## LiAgCdSnSe$_{4}$ [Pc, #7], point defect $\mathrm{I_{Se}}$
ML-HSE06 results
remark: further charges may be stable
(+/0) level relative to the valence band maximum: 1.51 eV

## Cu2HgGeSeS3 [Cm], Hf on Ge's site
ML-HSE06 results
remark: further charges may be stable
(+/0) level relative to the valence band maximum: 0.01 eV

## BaMgO$_{2}$ [Cmcm, #63], point defect $\mathrm{Mn_{Mg}}$
ML-r2SCAN with HSE06 band edges results
remark: further charges may be stable
(+/0) level relative to the valence band maximum: 2.57 eV

## ordered Cd$_{0.5}$Zn$_{0.5}$Te [P-1, #2], point defect $\mathrm{Te_{Cd}}$
ML-DD-RSH-CAM results
remark: further charges may be stable
(+/0) level relative to the valence band maximum: 0.59 eV